Wherever a method is named below, the value is a machine-learned estimate of what it would give, not a calculation or measurement. Some random noise has been added.

For the binding energy (positive if they attract) (between neutral defects) for a complex of a substitutional Sc impurity and Hf in an interstitial position in diamond cubic silicon, the surrogate HSE06 value is 2.40 eV.
In the surrogate HSE06 description of the Cu–Ga complex (Cu_{Ge}–Ga_{Si}) in zinc blende SiGe (ordered alloy), the E_b (energy cost of separating the pair) for neutral defects is 0.5 eV.
The surrogate HSE06 prediction for the total association energy (energy released when the vacancy and all dopants come together, all species neutral) of the vacancy-dopant cluster TeC3V in diamond-cubic germanium (No. 227) is about 3.4 eV.
The table lists the surrogate HSE06 binding energy (positive if they attract) (between neutral defects) for the Ba-Sn pair ($\mathrm{Ba_{Ge}}$–$\mathrm{Sn_{Ge}}$) in diamond-cubic germanium (Fd$\bar{3}$m) as 0.49 eV.
In the case of a cluster of one C substituted next to a vacancy in diamond-cubic Ge after capturing a single Na interstitial, the trap binding energy (last interstitial only, all species neutral, positive if trapped) from surrogate HSE06 is 2.62 eV.
